Estimates, from a fitted model

For each compound: ML-estimated E_g [eV]; ML-estimated Debye characteristic temperature [K]; ML-estimated bulk modulus B [GPa]; ML-estimated thermal conductivity [W/(cm K)]
SrH₁.₉₂K₀.₀₈O₂ = 6.0, 339, 33, 0.055
CsNdHgS₃ = 3.0, 178, 33, 0.0070
Te₃Zn₆In₄Se₉ = 1.9, 213, 40, 0.0192
Ge₀.₈Si₀.₂Te = 0.70, 203, 35, 0.0130
YbS₀.₈₅Se₀.₁₅ = 1.2, 274, 69, 0.0267
Fe₀.₇Co₀.₃As₂ = 0.19, 474, 140, 0.076
Pmna Sm₂Ca₂Al₄O₁₁ = 6.2, 641, 170, 0.0373
Cs₄CdSi₂GeP₆ = 1.8, 198, 25, 0.0105
Ca4Bi2O9 = 2.8, 405, 120, 0.0366
Tl₃As₂F₉ = 4.5, 144, 15, 0.0065
I4̄ Hg₀.₇₅Mg₀.₂₅InAlTe₄ = 1.4, 169, 30, 0.0078
Sr3Ho2(PS4)4 = 3.1, 263, 38, 0.0101
BaHo₁.₆In₀.₄Te₄ = 1.2, 176, 38, 0.0072
Ag₀.₀₅Na₀.₉₅Br = 5.9, 213, 20, 0.0157
Rb₂Bi₈S₁₂.₇Te₀.₃ = 0.9, 179, 32, 0.0059
K₇Sb₃Te₆S₂ = 1.5, 142, 14, 0.0055
RbBiTe₂ = 0.58, 157, 28, 0.0068
Pm3̄m ScSb₀.₀₂Nb₀.₉₈Pb₂O₆ = 3.3, 338, 120, 0.0192
W₀.₉₄Ta₀.₀₆O₂ = 0.9, 445, 250, 0.101
KPrSe₂O₆ = 4.6, 275, 38, 0.0137
Ag₂ZnTiSe₃S = 1.5, 186, 45, 0.00425
Mg0.1Pb0.9Se = 0.40, 173, 51, 0.0101
Pd₄P₂O₉ = 2.2, 309, 62, 0.077
AsPb₂I₂O₃ = 2.7, 154, 30, 0.0077